## zircon-type ZrSiO4(100) covered by hexagonal MoTe2(0001)
ML-r²SCAN+rVV10 with HSE06 band edges results
valence offset (film less substrate): 3.80 eV

## K2PbGd2O6 (C2/m, #12)
ML-HSE06 with spin-orbit coupling results
estimated band gap: 3.36 eV

## CaIn3Ge4(211) (Im-3m, #229)
an ML model of the study of adsorption in HSE06+D4 (starting from r²SCAN's structures) results
adsorption energy of OH by HSE06+D4: -0.69 eV

## glassy Si0.45Sc0.32Sr0.23O0.998N0.408
ML-r²SCAN results
remark: a learned potential made the glass
formation energy: -2.70 eV/atom

## Sr2RhPdSi4 (Amm2, #38)
ML-r²SCAN results
energy of formation: -0.69 eV/atom

## interface of La0.5Bi0.5Al0.75Sc0.25O3 with CaSnO3 on a (001) PbGeO3 substrate
an ML model of a dielectric-dependent hybrid + spin-orbit coupling results
remark: this method failed a lab check
electron barrier from the first layer into the second: -0.04 eV

## AlZn2InPtAu6 (P4mm, #99)
ML-r²SCAN+rVV10 results
bulk modulus: 144 GPa

## VRh on H-terminated diamond(001)
ML-r²SCAN results
interface energy: 2.42 J/m²

## Zr3O4Se2 (I4/mmm)
ML-HSE results
energy of formation: -2.90 eV/atom

## hexagonal CdSe(11-20) covered by hexagonal InN(10-10)
ML-r²SCAN+rVV10 with HSE06 band edges results
valence offset (film less substrate): -0.14 eV

## film of tetragonal CuAl2(211) on rock-salt LuN(100)
ML-r²SCAN+rVV10 with HSE06 band edges results
remark: this method failed a lab check
electron barrier: -0.21 eV

## Sr2AgMg3As4 (P-3m1)
ML-r²SCAN results
shear modulus: 29.5 GPa